# Values estimated by a neural network for real and hypothetical materials (not first-principles results)

Within ML-DFT-r2SCAN, BaZn2Sn2 intermetallic (No. 129) is found to have an interband part of Im ε(ω) at a photon energy of 1.25 eV of 11.4.
Zr6SnBi2 intermetallic (No. 189) was studied in ML-DFT-r2SCAN, where its interband part of Im ε(ω) at a photon energy of 1.25 eV equals 39.4.
Within ML-DFT-r2SCAN, the hafnium tantalum tin germanide HfTaSnGe (No. 65) is found to have an interband part of Im ε(ω) at a photon energy of 1.25 eV of 24.7.
Zr4Ti6Ga2C4N5 (No. 166) was studied in ML-DFT-r2SCAN, where its interband part of Im ε(ω) at a photon energy of 1.25 eV equals 27.7.
the dysprosium copper boride Dy2CuB6 (No. 55) was studied in ML-DFT-r2SCAN, where its interband part of Im ε(ω) at a photon energy of 1.25 eV equals 18.7.
Within ML-DFT-r2SCAN, Zr6GeBi2 (P-62m) is found to have an interband part of Im ε(ω) at a photon energy of 1.25 eV of 37.4.
the manganese titanium nitride MnTi3N4 (No. 123) was studied in ML-DFT-r2SCAN, where its interband part of Im ε(ω) at a photon energy of 1.25 eV equals 15.2.
Zr2NiPd (P4/mmm) was studied in ML-DFT-r2SCAN, where its interband part of Im ε(ω) at a photon energy of 1.25 eV equals 23.0.
BaRhRuP2 (P321) was studied in ML-DFT-r2SCAN, where its interband part of Im ε(ω) at a photon energy of 1.25 eV equals 15.9.
the calcium vanadium selenide CaV6Se8 (No. 148) was studied in ML-DFT-r2SCAN, where its interband part of Im ε(ω) at a photon energy of 1.25 eV equals 4.23.
Within ML-DFT-r2SCAN, LiPdGa intermetallic (No. 63) is found to have an interband part of Im ε(ω) at a photon energy of 1.25 eV of 25.5.
Sb2Te2PtAu (No. 12) was studied in ML-DFT-r2SCAN, where its interband part of Im ε(ω) at a photon energy of 1.25 eV equals 43.0.
Mo13Mn3 intermetallic (No. 38) was studied in ML-DFT-r2SCAN, where its interband part of Im ε(ω) at a photon energy of 1.25 eV equals 49.4.
Sc3PAg2 (No. 12) was studied in ML-DFT-r2SCAN, where its interband part of Im ε(ω) at a photon energy of 1.25 eV equals 19.5.
Within ML-DFT-r2SCAN, GaHfCo2 (P4/mmm) is found to have an interband part of Im ε(ω) at a photon energy of 1.25 eV of 11.9.
the rhodium cobalt selenide Rh2CoSe4 (No. 74) was studied in ML-DFT-r2SCAN, where its interband part of Im ε(ω) at a photon energy of 1.25 eV equals 23.2.
CaYSnPt intermetallic (No. 38) was studied in ML-DFT-r2SCAN, where its interband part of Im ε(ω) at a photon energy of 1.25 eV equals 21.9.
Sr3InGa (C2/m) was studied in ML-DFT-r2SCAN, where its interband part of Im ε(ω) at a photon energy of 1.25 eV equals 22.2.
Within ML-DFT-r2SCAN, Hf2Sn intermetallic (No. 139) is found to have an interband part of Im ε(ω) at a photon energy of 1.25 eV of 24.5.
Y3Sc3Ti3BiSb2 (P-6m2) was studied in ML-DFT-r2SCAN, where its interband part of Im ε(ω) at a photon energy of 1.25 eV equals 23.8.
the zirconium cobalt silicide Zr2CoSi2 (No. 12) was studied in ML-DFT-r2SCAN, where its interband part of Im ε(ω) at a photon energy of 1.25 eV equals 27.8.
BaBi4TePd6Au2 (Pmmm) was studied in ML-r2SCAN+rVV10, where its interband part of Im ε(ω) at a photon energy of 1.25 eV equals 24.2.
Within ML-DFT-r2SCAN, the barium vanadium germanide Ba2VGe7 (No. 38) is found to have an interband part of Im ε(ω) at a photon energy of 1.25 eV of 24.4.
Within ML-DFT-r2SCAN, AgIn2Sn intermetallic (No. 123) is found to have an interband part of Im ε(ω) at a photon energy of 1.25 eV of 45.5.
Mn8Ge2Se (No. 123) was studied in ML-DFT-r2SCAN, where its interband part of Im ε(ω) at a photon energy of 1.25 eV equals 25.7.
CrCoPd2 intermetallic (No. 194) was studied in ML-DFT-r2SCAN, where its interband part of Im ε(ω) at a photon energy of 1.25 eV equals 37.3.
Within ML-r2SCAN+rVV10, Ba3Fe2Bi6Ru intermetallic (No. 36) is found to have an interband part of Im ε(ω) at a photon energy of 1.25 eV of 21.1.
Ca2SnNiGa (Imm2) was studied in ML-DFT-r2SCAN, where its interband part of Im ε(ω) at a photon energy of 1.25 eV equals 18.2.
Within ML-DFT-r2SCAN, Y6ClP3S2 (Pmm2) is found to have an interband part of Im ε(ω) at a photon energy of 1.25 eV of 5.81.
Within ML-DFT-r2SCAN, TiNiRuIr intermetallic (No. 216) is found to have an interband part of Im ε(ω) at a photon energy of 1.25 eV of 42.8.
Within ML-DFT-r2SCAN, MgCu9Sn2 intermetallic (No. 123) is found to have an interband part of Im ε(ω) at a photon energy of 1.25 eV of 15.9.
Pt3Nb4Mo2 intermetallic (No. 82) was studied in ML-DFT-r2SCAN, where its interband part of Im ε(ω) at a photon energy of 1.25 eV equals 49.8.